Estimates, from a fitted model

Columns: ML-estimated maximum zone-centre phonon frequency [meV]; ML-estimated room-temperature thermal conductivity [W m⁻¹ K⁻¹]; ML-estimated bulk modulus [GPa]; ML-estimated point of fusion [K]; ML-estimated Debye temperature [K]
LiCsWO4, 120 1.47 21.8 1100 202
cesium thallium palladium bromide (Cs1.95Tl0.05PdBr6), 31 0.58 12.8 710 118
Ag2GaSe2S, 45 0.295 51 1000 189
BaPt2In2, 21 22.0 78 1400 181
Mn3(GeCl3)3H2Cl, 120 1.01 16.7 490 184
scandium palladium telluride (Sc6PdTe2), 31 4.01 75 1800 262
InGa3B4O12, 170 7.0 170 1600 609
lutetium indium oxide (LuInO3), 78 11.8 172 2400 399
La3WS6Cl3, 56 0.95 55 1400 250
potassium silver zinc sulfide (K1.97Ag0.03Zn3S4), 45 1.60 36.1 1300 273
SiH3Cl, 280 2.78 6.8 210 205
Cd(ClO3)2, 130 1.65 21.0 530 230
aluminum nickel selenide (Al2NiSe4), 53 3.99 39.3 1400 230
strontium bismuth vanadium oxide (Sr2BiVO6), 100 1.53 57 1500 301
P2Cu8O13, 130 3.56 87 1300 395
tantalum silicide (Ta5Si4), 60 15.3 223 2600 427